At the ML model of a dielectric-dependent hybrid with spin–orbit coupling level, β-Al₀.₂₅In₀.₂₅Ga₁.₅O₃/β-(AlₓGa₁₋ₓ)₂O₃ (x = 0.625), strained to β-Al₁.₅In₀.₂₅Ga₀.₂₅O₃ (001) (remark: this method failed a lab check) shows a valence band step from the second layer to the first layer of 0.26 eV.
According to ML-DFT-r2SCAN, the Rh₇V(110) surface in Fm3̄m, #225 has a vacuum work function of 4.50 eV.
At the ML-DFT-r2SCAN level, AuBr₃ in C2, #5 shows a static dielectric constant κ of 7.3.
At the ML-DFT-r2SCAN level, a-Ge–Te–Se (17 at.% Ge, 20 at.% Te and 63 at.% Se) (remark: a learned potential made the glass) shows a static dielectric constant ε_0 of 11.9.
According to ML-DFT-r2SCAN, ZnBaSi in P6̄m2, #187 has a plasma energy of 2.37 eV.
At the ML-r2SCAN with HSE06 band edges level, a film of V₃Pd on InAs(100) (remark: this method failed a lab check) shows a φ_Bn of -0.31 eV.
According to ML-r2SCAN with HSE06 band edges, a film of Ni₃B on Ge(111) (remark: this method failed a lab check) has a φ_Bn of 0.62 eV.
According to ML-DFT-r2SCAN, a stack with a mixed oxide of yttrium (75%) and protactinium (25%) between amorphous SiO₂ and amorphous HfO₂ (remark: a learned potential made the glass; this method failed a lab check; the HfO2 is largely crystalline) has a ΔV_th of -0.267 V.
According to ML-r2SCAN+rVV10, CoAl(110) on ZnF2(110) (rutile structure) (remark: this method failed a lab check) has a work of separation (WoS) of 0.80 J/m2.
According to ML-r2SCAN+rVV10, ML WSe₂ contacted by NbS₂ has an unrelaxed work of separation W_sep of 0.36 J/m2.
At the ML-r2SCAN+rVV10 level, the ordered K₀.₅Na₀.₅LiMgGeS₄(010) surface in Pca2₁, #29 shows a specific surface energy of 0.41 J/m2.
According to ML-DFT-HSE06, Cs2BaI4 in C2 has a predicted E_gap of 4.75 eV.
According to ML-r2SCAN+rVV10 with HSE06 band edges, a film of Cu₃Au(111) on polar orthorhombic hafnia-type HfO₂(100) has a φ_Bn of 1.94 eV.
At the ML-DFT-r2SCAN level, Al₁₀Rb₃B₃O₂₁ in C2/c, #15 shows an optical dielectric constant of 2.52.
At the ML-DFT-r2SCAN level, the Os₉Ga₉Al₂MgY₂(011̄2) surface in P3̄m1, #164 shows a specific surface energy of 1.73 J/m2.
At the ML-r2SCAN+rVV10 with HSE06 band edges level, Pa-3 PtP2(100) on I41/a BaWO4(001) shows a valence band step from the substrate to the film of 3.58 eV.
At the ML-r2SCAN+rVV10 level, Pb(001) on HfC(001) (rock salt structure) (remark: this method failed a lab check) shows a work of separation (WoS) of 1.08 J/m2.
According to ML-HSE06 with spin–orbit coupling, In₀.₅₆₂₅Al₀.₁₈₇₅Ga₀.₂₅As/Al₀.₁₈₇₅Ga₀.₈₁₂₅As₀.₁₂₅Sb₀.₈₇₅, strained to InAs (001) (remark: this method failed a lab check) has a conduction band step from the first layer to the second layer of 0.67 eV.
At the ML-DFT-HSE06 level, the MoNb₄O₁₃(120) surface in P1, #1 (from the bulk band edges) shows a VBM depth below vacuum of 8.53 eV.
According to ML-r2SCAN with HSE06 band edges, a vacant oxygen site (VO) in Al₇Ag₁₅GdLiB₈O₃₂ in P1, #1 (in the growth that favours it most) (remark: further charges may be stable) has a defect formation energy at mid-gap of 3.19 eV.
According to ML-DFT-r2SCAN, BiGaPt₆ in P4/mmm, #123 has a G of 46.3 GPa.
According to ML-r2SCAN with HSE06 band edges, a vanadium atom occupying a titanium lattice site in Pt₄Ti₂HfSb₄ in I4̄2m, #121 (remark: further charges may be stable) has a transition level ε(1−/0) measured from the VBM of 0.61 eV.
At the ML model of the study of a defect (r2SCAN, against HSE06's band edges) level, hydrogen in an interstitial position (Hᵢ) in GeC₂N₄ in Pn3̄m, #224 (remark: further charges may be stable) shows a formation energy of the defect with the Fermi level at mid-gap, under growth conditions that favour it of 1.52 eV.
According to ML-DFT-r2SCAN, AlMoVC in P3̄m1, #164 (remark: without LO-TO splitting) has a top zone-centre optical mode of 670 cm-1.
At the ML-DFT-r2SCAN level, a-In–Ge–As–Te (20 at.% In, 52 at.% Ge, 11 at.% As and 17 at.% Te) (remark: a learned potential made the glass) shows a static dielectric constant ε_0 of 27.9.
At the ML-r2SCAN+rVV10, from the Fermi surface level, Sc₃C₂F in Immm, #71 shows an average plasma frequency ω_p of 1.06 eV.
At the ML-r2SCAN+rVV10 level, a film of Fd3̄m C(100) on F4̄3m CdTe(111)B (remark: this method failed a lab check) shows a work of interfacial separation of 1.45 J/m2.
According to ML-HSE06 with spin–orbit coupling, Hg₀.₂₅Cd₀.₅₆₂₅Mg₀.₁₈₇₅S/AlAs₁₋ₓPₓ (x = 0.0625), strained to In₀.₃₁₂₅Ga₀.₆₈₇₅As (110) (remark: this method failed a lab check) has a conduction band step from the first layer to the second layer of 0.98 eV.
According to ML-r2SCAN+rVV10, a film of Pm3̄m YPt₃(100) on Fm3̄m PbTe(110) (remark: this method failed a lab check) has a work of interfacial separation of 2.08 J/m2.
According to ML-DFT-r2SCAN, the Y impurity in Cu at T = 650 K has a Gibbs free energy of grain boundary segregation of -1.43 eV.
According to ML-DFT-r2SCAN, AlLaO₃ in P2₁/c, #14 has an optical dielectric constant of 3.52.
According to ML-DFT-r2SCAN, amorphous HfSiO₄ with an AlLu overlayer, with 7 interfacial O atoms per nm² (remark: a learned potential made the glass; this method failed a lab check) has an effective workfunction Φ_eff of 3.64 eV.